ML-r2SCAN gives CaSnSeO$_{6}$ in P312 (absolute temperature 300 K) an isochoric heat capacity of 2.39 MJ/(m³ K).

ML-r²SCAN + SOC predicts that MgIn$_{3}$SnP$_{5}$ in P2$_{1}$ has a valence spin splitting of 0.01 meV.

ML-r2SCAN gives MnRuSn in P2$_{1}$/m a sunlight absorbed by an opaque piece of 45.8 %.

ML-r²SCAN+U predicts that Zn$_{2}$VO$_{4}$ in Imma has a zero point energy of 64.3 meV/atom.